Machine-learning estimates, not calculations

| Compound | Symmetry | System | Method | Migration barrier [eV] |
|---|---|---|---|---|
| SiC | F-43m, cubic | migration of the Cl interstitial, 3C, 3+ charge state | ML-r²SCAN | 2.57 |